# Output of a DFT surrogate for real and hypothetical materials

Task: estimate the ML-r2SCAN+rVV10 result for the germanium–titanium anti-site defect pair in TiGeAs$_{3}$ [P321] (charge: 0).
Answer: energy cost of swapping two nearby atoms 1.90 eV